# Output of a DFT surrogate for known or invented materials (not first-principles results)

amorphous Sn$_{27.3}$Zn$_{6.2}$Mg$_{2.9}$O$_{63.6}$
functional: ML-r2SCAN meta-GGA
remark: a learned potential made the glass
DC dielectric constant: 14.4